Estimates for ideal, clean interfaces

When SmRh(110) (Pm-3m) deposited on aluminum fluoride (10-14) (R-3c) is calculated with estimated r2SCAN+rVV10 (remark: this method failed a lab check: work of separation), the work of separation W_sep is 1.48 J m-2.